Machine-learning estimates, not calculations

Calculations on arsenic at a nitrogen site paired with the aluminum vacancy in wurtzite AlN (space group P63mc) with estimated HSE06 yield a binding energy (positive if they attract) (between neutral defects) of 4.35 eV.

With surrogate HSE06, we obtain for the C_O-Cu_Ga pair in β-Ga2O3 an equilibrium binding energy at mid-gap of 3.86 eV.

With ML-HSE06, we obtain for a N atom occupying a P site paired with W substituting for In in zinc-blende InP (space group F-43m) a pair binding energy for a Fermi level at the valence band's top of -0.14 eV.

With ML-estimated HSE06, we obtain for a nearest-neighbor pair of a Mn interstitial and Si replacing an As atom in zinc-blende GaAs (space group F-43m) (remark: shallow levels aren't counted) a ε(+1/0) referenced to the valence band edge of 0.69 eV.

With surrogate r2SCAN, we obtain for interstitial W diffusion in GaN (space group P63mc) (wurtzite, charge +1) a migration barrier of 1.62 eV.

With ML-predicted HSE06, we obtain for one O atom in place of a host Al atom adjacent to one Re atom in place of a host Al atom in θ-Al2O3 a fixed-charge binding energy for O_Al(-2) + Re_Al(0) → O_Al–Re_Al(-2) of 1.79 eV.

Calculations on vanadium at an interstitial site complexed with a Zr atom occupying a Si lattice site in alpha-quartz silica (space group P3221) with surrogate DFT-HSE06 yield a pairing energy (isolated defects minus complex) for Zr(Si)^{×} + vanadium(i)′ -> (Zr(Si)-vanadium(i))′ of 1.11 eV.

With surrogate HSE06, we obtain for the nearest-neighbour configuration of one Pd atom in place of a host Si atom and the Cu interstitial in silicon (remark: shallow levels aren't counted) a transition level above valence band (+1/0) of 0.48 eV.

Calculations on Si migration by the interstitial mechanism in C (space group Fd-3m) (diamond-cubic, charge -2) with surrogate r2SCAN yield a migration enthalpy of 4.41 eV.

With surrogate HSE06, we obtain for a Cl_P substitution next to W replacing a Ga atom in zinc-blende GaP (space group F-43m) (remark: shallow levels aren't counted) a transition level above valence band (+1/0) of 1.72 eV.

With surrogate HSE06, we obtain for Cl_O bound to a nearest-neighbour O vacancy in charge state +1 in SrTiO3 (tetragonal) a long-range migration barrier of 2.05 eV.

With ML-r2SCAN, we obtain for the interstitial Au atom in charge state +1 in polar orthorhombic HfO2 a diffusion barrier of 1.23 eV.

Calculations on substitutional rhenium on the magnesium sublattice beside hafnium at a magnesium site in rock-salt MgO with estimated HSE06 yield an energy released by the reaction Hf_Mg(+2) + Re_Mg(0) → Hf_Mg–Re_Mg(+2) of 0.31 eV.

With surrogate HSE06, we obtain for W substituting for Zr and Ta occupying one Zr site on neighbouring sites in monoclinic ZrO2 (remark: shallow levels aren't counted) a +3/+2 charge-state transition energy above the VBM of 2.82 eV.

With estimated HSE06, we obtain for a N interstitial beside substitutional Zr on the La sublattice in A-La2O3 a binding energy of the pair in charge state +2 of 0.5 eV.

Calculations on a nearest-neighbor pair of Cl replacing a S atom and Cd substituting for W in bulk 2H-WS2 with ML-predicted HSE06 yield a binding energy (positive if they attract) (Fermi level at mid-gap) of 1.65 eV.

With estimated HSE06, we obtain for Te on the C sublattice directly beside the Si vacancy in 3C-SiC (remark: shallow levels aren't counted) a (+1/0) level measured from the valence band maximum of 1.52 eV.

Calculations on P migration by the interstitial mechanism in CdTe (space group F-43m) (zinc-blende, charge +1) with estimated r2SCAN yield a migration energy of 0.58 eV.

With estimated HSE06, we obtain for Hf on Zn's site next to Na on Zn's site in wurtzite ZnO a stabilization energy of the pair in Hf_Zn(+2) + Na_Zn(-1) → Hf_Zn–Na_Zn(+1) of 1.06 eV.

With ML-predicted HSE06, we obtain for the Li_In-Mo_In pair in bixbyite In2O3 (remark: shallow levels aren't counted) a (+1/0) level measured from the valence band maximum of 2.42 eV.

Calculations on the nearest-neighbour pair of an extra N atom between lattice sites and an interstitial Co atom in CuAu-I ordered InGaAs2 (space group P-4m2) (an ordered alloy) with ML-estimated HSE06 yield a pair binding energy at total charge 0 of 0.96 eV.

Calculations on a complex of a Mn atom occupying a Sn site and Ta substituting for Sn in rutile SnO2 with ML-predicted HSE06 (remark: shallow levels aren't counted) yield a distance of the +1/0 level below the conduction band of 0.96 eV.

Calculations on the +4 state of the Hf interstitial in ZrSiO4 (zircon-type) with surrogate r2SCAN yield a kinetic barrier to long-range diffusion of 1.04 eV.

With surrogate HSE06, we obtain for Hf on Mo's site next to Li on Mo's site in bulk 2H-MoS2 a defect-pair binding energy for Hf_Mo(0) + Li_Mo(0) → Hf_Mo–Li_Mo(0) of 0.91 eV.

With ML-estimated HSE06, we obtain for Cl substituting for O next to P replacing an O atom in rhombohedral LaAlO3 (space group R-3c) a binding energy (attraction positive) for Cl_O(+1) + P_O(+1) → Cl_O–P_O(+2) of 0.32 eV.

Calculations on an extra H atom between lattice sites adjacent to O at a site normally held by Si in SiGe, ordered as zinc blende (the real alloy is random) with surrogate HSE06 (remark: shallow levels aren't counted) yield a position of the +1/0 level above the VBM of 0.7 eV.

Calculations on Lu(Ru) diffusing via V(Ru) in Ru (space group P63/mmc) (hcp) with estimated r2SCAN yield a long-range migration barrier of 2.68 eV.